Properties predicted by machine learning for known or invented materials.

Calculations on wadeite-type SnK2Si3O9 (T = 300 K) with ML-DFT (r2SCAN) yield a thermal diffusivity of the lattice of 0.9 mm²/s.
With ML-r2SCAN shifted to the HSE06 gap, we obtain for GaAsTe [Pnma, no. 62] a direct optical absorption onset E_onset at 1 μm⁻¹ of 1.4 eV.